Estimates for ideal, clean interfaces

crystal & method & remark & result \\
\hline
Y$_2$BiO$_2$ (103) covered by Ag$_2$F (01-11) & ML-predicted r2SCAN+rVV10 & - & interface separation energy 1.8 J/m² \\
TiN (001)/Hf-ended orthorhombic perovskite-type SrHfO$_3$ (010) interface & ML-predicted r2SCAN+rVV10 & this method failed a lab check: a work of adhesion's change between two substrates & work of interfacial separation per unit area 2.4 J/m² \\
Sr$_2$TiO$_4$ (001) covered by Ca (100) & ML-predicted r2SCAN+rVV10 & this method failed a lab check: work of separation & interface separation energy 1.4 J/m² \\
MgSiN$_2$ (100) covered by Nd$_2$O$_2$Se (01-11) & ML-predicted r2SCAN+rVV10 & - & interface separation energy 1.5 J/m² \\
hexagonal GaN (10-10) covered by V$_3$B$_4$ (001) & ML-predicted r2SCAN+rVV10 & this method failed a lab check: work of separation & interface separation energy 2.7 J/m² \\
AgSbF$_6$ (110) covered by TiS$_3$ (001) & ML-predicted r2SCAN+rVV10 & - & interface separation energy 0.2 J/m² \\
PrAlO$_3$ (01-12) covered by Hf$_5$Ge$_3$ (10-10) & ML-predicted r2SCAN+rVV10 & this method failed a lab check: work of separation & interface separation energy 1.9 J/m² \\
P4/nmm ZrS(001) on P-6m2 WC(10-10) & ML-predicted r2SCAN+rVV10 & - & interface separation energy 2.8 J/m² \\
Fm-3m Ag(100) on Pm-3m HfRu(111) & ML-predicted r2SCAN+rVV10 & - & interface separation energy 2.8 J/m² \\
CoAl(110) on La2SiO5(100) (X1 oxyorthosilicate structure) & ML-predicted r2SCAN+rVV10 & this method failed a lab check: a work of adhesion's change between two substrates & work of interfacial separation per unit area 1.1 J/m² \\
Au (100) covered by Bi$_2$Ir$_2$O$_7$ (100) & ML-predicted r2SCAN+rVV10 & - & interface separation energy 1.1 J/m² \\
P63mc MoN(10-11) on Pm-3m NbIr3(110) & ML-predicted r2SCAN+rVV10 & - & interface separation energy 4.3 J/m² \\
Cmcm ScGe(010) on P4/mmm TaRu(110) & ML-predicted r2SCAN+rVV10 & - & interface separation energy 3 J/m² \\
P-3m1 Sb2Te(0001) on Pm-3m VIr3(110) & ML-predicted r2SCAN+rVV10 & - & interface separation energy 2.6 J/m² \\
Y (0001)/Ta-ended 211 MAX-type Ta$_2$AlC (0001) interface & ML-predicted r2SCAN+rVV10 & this method has passed no lab check, and failed one on pairs that react & work of interfacial separation per unit area 3.4 J/m² \\
Pt$_2$Si (112) covered by ThSe (100) & ML-predicted r2SCAN+rVV10 & - & interface separation energy 2.5 J/m² \\